triclinic Tl₇MgAl₇RuF₃₂ [P1] was studied in ML-r²SCAN, where its bulk modulus equals 39.7 GPa.
Within ML-r²SCAN, tetragonal Cd₅Ga₁₀Sn₅As₄P₁₆ [I-4] is found to have a bulk modulus of 73 GPa.
hexagonal Dy₂InSe [P6₃/mmc] was studied in ML-r²SCAN, where its bulk modulus equals 67 GPa.
Within ML-r²SCAN, cubic La₃Tm₅O₁₂ [Ia-3d] is found to have a bulk modulus of 131 GPa.
Within ML-r²SCAN, trigonal La₂Pt₆Sb [P-3] is found to have a bulk modulus of 144 GPa.
Within ML-r²SCAN, rhombohedral ErNi₃Ta₉ [R32] is found to have a bulk modulus of 190 GPa.
orthorhombic LaTiVN₄ [Pna2₁] was studied in ML-r²SCAN, where its bulk modulus equals 118 GPa.
Within ML-r²SCAN, tetragonal ordered Pd₃Sb₀.₅As₀.₅ [P4/mmm] is found to have a bulk modulus of 163 GPa.
Within ML-r2SCAN+rVV10, tetragonal LaSc₃In₂Cu₆ [I4/mmm] is found to have a bulk modulus of 94 GPa.
Within ML-r²SCAN, Zr3Ru2PSi3 [P-62m] is found to have a bulk modulus of 190 GPa.
rhombohedral Ba₉Ga₆AgRh₂ [R3m] was studied in ML-r2SCAN+rVV10, where its bulk modulus equals 19.2 GPa.
Within ML-r2SCAN+U, Zn3CoO4 [R-3m] is found to have a bulk modulus of 190 GPa.
Within ML-r2SCAN+rVV10, ClF [Cmc21] is found to have a bulk modulus of 12.7 GPa.
Within ML-r²SCAN, tetragonal TiNi₆Zn [P4/mmm] is found to have a bulk modulus of 204 GPa.
monoclinic NiSc₆Al₂ [C2] was studied in ML-r2SCAN+rVV10, where its bulk modulus equals 73 GPa.
monoclinic La₄In₂Ca₅ [P2/m] was studied in ML-r²SCAN, where its bulk modulus equals 24.7 GPa.
monoclinic Rb₄TeO [P2₁/m] was studied in ML-r2SCAN+rVV10, where its bulk modulus equals 15.7 GPa.
VB2O4 [Pbcn] was studied in ML-r2SCAN+U, where its bulk modulus equals 105 GPa.
orthorhombic Ta₅Ge₄ [Pnma] was studied in ML-r²SCAN, where its bulk modulus equals 187 GPa.
HfRe3N6 [P63/mcm] was studied in ML-r²SCAN, where its bulk modulus equals 245 GPa.
orthorhombic Cr₂RhPt [Pmm2] was studied in ML-r²SCAN, where its bulk modulus equals 181 GPa.
Within ML-r²SCAN, Hf3UN6 [Cmc21] is found to have a bulk modulus of 211 GPa.
triclinic NiV₂F₁₂ [P-1] was studied in ML-r2SCAN+U, where its bulk modulus equals 22.5 GPa.
Within ML-r2SCAN+rVV10, CsAsSe2 [R-3] is found to have a bulk modulus of 13.9 GPa.